Estimated by a model fitted to DFT

We ran ML-predicted HSE06 hybrid DFT on C on O's site next to interstitial Co in α-SnO (P4/nmm) (remark: shallow levels aren't counted) and found that its (+/2+) double donor level above the valence band is 0.48 eV.
We ran ML-predicted HSE06 hybrid DFT on Fe(i) diffusion in monoclinic HfO2 (3+ charge state) and found that its migration barrier is 3.34 eV.